# Surrogate-model predictions for possibly hypothetical materials

Crystal & Symmetry & System & Method & Remark & Result \\
\hline
ordered Cs0.5Rb0.5Bi(10-1) surface & No. 4 & - & ML-r2SCAN+rVV10 & - & surface energy σ 0.23 J/m^2 \\
Rb2S2 & No. 194 & - & ML-r2SCAN+rVV10 & - & G-modulus 8.3 GPa \\
glassy Se0.43Ge0.3As0.14Sb0.13 & - & - & an ML model of a learned potential & - & mass density ρ_m 4.79 g/cm³ \\
Y2InAl2(131) surface & No. 65 & - & an ML model of the study of adsorption in HSE06+D4 (starting from r2SCAN's structures) & - & energy of adsorption of CO from the D4-corrected HSE06 hybrid functional -1.82 eV \\
ML WSSe (S side down) on a palladium(111) electrode & - & - & ML-r2SCAN+rVV10 with HSE06 band edges & this method failed a lab check & n-type SBH 0.90 eV \\
BaSnO3/Ba0.5Pb0.5SnO3 on PbTiO3(001) & - & - & an ML model of a dielectric-dependent hybrid + spin-orbit coupling & this method failed a lab check & valence-band edge of the first layer above that of the second layer -0.73 eV \\
crystalline AuNb electrode on a-HfO2 & - & - & ML-DFT-r2SCAN & a learned potential made the glass & ideal work of separation with unrelaxed surfaces 2.74 J/m^2 \\
stannite Cu2HgSnTe4 & - & - & ML-HSE06+D3 & - & formation energy per atom -0.19 eV atom⁻¹ \\
Si & No. 227 & substitutional phosphorus & ML-DFT-HSE06 & further charges may be stable & (+1/0) CTL above the VBM 1.11 eV \\
PtRhBiS4 & No. 164 & - & ML-DFT-HSE06 & - & estimated band gap E_g 0.17 eV \\
Zn2Sc3RhO8 & No. 166 & - & ML-r2SCAN+U and HSE06 & - & static relative permittivity 12.9 \\
Hf2IrAg3 & No. 146 & - & ML-DFT-r2SCAN & - & intraband plasma frequency 2.75 eV \\
SrTeSe2 & No. 6 & iodine replacing selenium, optimal growth conditions for forming the defect & ML-r2SCAN+rVV10 with HSE06 band edges & further charges may be stable & formation energy with the Fermi level at midgap 1.19 eV \\
O3Rh4Ge16 & No. 139 & - & ML-DFT-r2SCAN & - & formation energy per atom -0.34 eV atom⁻¹ \\
monoclinic gallium(III) selenide (010) deposited on cubic sodium chloride (110) & - & - & ML-r2SCAN+rVV10 with HSE06 band edges & - & valence-band edge of the film above that of the substrate 3.00 eV \\
K4IrO4 & C2/m & (001) surface & ML-DFT-r2SCAN & - & surface energy σ 0.34 J/m^2 \\
BiSb7O19 & No. 7 & - & ML-r2SCAN+U & - & G-modulus 86 GPa \\
Bi9VO16 & No. 81 & - & ML-DFT-r2SCAN & - & static relative permittivity 41.5 \\
fcc Sc & - & dilute limit of Mn doping & ML-DFT-r2SCAN & - & heat of solution with respect to the pure elemental solute 0.22 eV \\
ordered Si0.5Sn0.5TcTe & No. 61 & - & ML-r2SCAN+rVV10 & - & G-modulus 54 GPa \\
PbVO3(OH) & P-1 & - & ML-r2SCAN+rVV10 & - & B_0 45.0 GPa \\
KZr2Se4 & No. 227 & - & ML-DFT-r2SCAN & - & estimated band gap E_g 0.00 eV \\
Nb-1212 (Sr2GdCu2NbO8) & No. 140 & - & ML-DFT-r2SCAN & - & r2SCAN electronic dielectric constant 5.81 \\
Ca5P3H(0001) surface & No. 193 & from the bulk band edges & ML-DFT-HSE06 & - & VBM depth below vacuum 2.37 eV \\